Estimated by a model fitted to DFT

Task: estimate the ML-estimated HSE result for a Ge–O defect pair (Ge<sub>Zr</sub>–O<sub>i</sub>) in HZO (HfZrO<sub>4</sub>) in Pc, #7 (an ordered alloy).
Answer: binding energy (positive if they attract) (Ge_Zr(0) + O_i(-2) → Ge_Zr–O_i(-2)) 0.5 eV